Properties predicted by machine learning for real and hypothetical materials (not first-principles results).

| Crystal | Theory | Remark | Interfacial work of separation [J/m²] |
|---|---|---|---|
| Os(0001) on TiO2(101) (anatase structure) | ML-r2SCAN+rVV10 | this method failed a lab check | 1.16 |
| Sn(100)–HfSi2(111) interface | ML-r2SCAN+rVV10 | this method failed a lab check | 1.29 |
| Cd(0001)–CaZrO3(001) interface | ML-r2SCAN+rVV10 | this method failed a lab check | 0.62 |
| Pd(111)–MgO(001) interface | ML-r2SCAN+rVV10 | this method failed a lab check | 1.03 |
| Pt3Sn(111)–Mo2B(101) interface | ML-r2SCAN+rVV10 | this method failed a lab check | 4.13 |
| Pt3Sn(111)–Al-terminated Nb2AlC(0001) interface | ML-r2SCAN+rVV10 | this method failed a lab check | 3.88 |
| Cd(0001)–ThO2(111) interface | ML-r2SCAN+rVV10 | this method failed a lab check | 0.57 |
| Mo(110)–4H-type SiC(11−20) interface | ML-r2SCAN+rVV10 | this method failed a lab check | 3.92 |
| Pd(001)–Nb-terminated NbB2(0001) interface | ML-r2SCAN+rVV10 | this method failed a lab check | 5.57 |
| NiAl(110)–SrVO3(110) interface | ML-r2SCAN+rVV10 | this method failed a lab check | 1.22 |
| Mo(110)–YAlO3(010) interface | ML-r2SCAN+rVV10 | this method failed a lab check | 2.57 |
| CuAu(101) on LaAlO3(10−14) (rhombohedral perovskite structure) | ML-r2SCAN+rVV10 | this method failed a lab check | 1.01 |
| CuZn(110) on LaGaO3(010) (orthorhombic perovskite structure) | ML-r2SCAN+rVV10 | this method failed a lab check | 1.97 |
| Au(001) on Y2Si2O7(111) (thortveitite structure) | ML-r2SCAN+rVV10 | this method failed a lab check | 0.70 |
| Cu3Au(111) on Ta2Si(112) (CuAl2 structure) | ML-r2SCAN+rVV10 | this method failed a lab check | 3.41 |
| Ir(001) on TaN-ended Ta2N(10−11) (ε-Fe2N structure) | ML-r2SCAN+rVV10 | this method failed a lab check | 4.43 |